a-InTeSe (atomic ratio In:Te:Se = 44:18:38)
functional: ML-r2SCAN+rVV10
remark: a learned potential made the glass
density: 5.71 g/cm³

FeCr3TaPb6 (space group R3, no. 146), (11-20) surface plane
functional: ML-DFT-r2SCAN
surface energy: 0.61 J/m2

RhHf7O16 (space group P1, no. 1), point defect H_{i}
functional: an ML model of the study of a defect (r2SCAN, against HSE06's band edges)
remark: further charges may be stable
defect's formation energy in mid-gap, under the growth that favours it: 0.25 eV

amorphous Si0.7Ge0.3O2 on top of 1L-MoS2
functional: ML-r2SCAN with hybrid band edges
remark: a learned potential made the glass; this method failed a lab check
electron barrier: 2.32 eV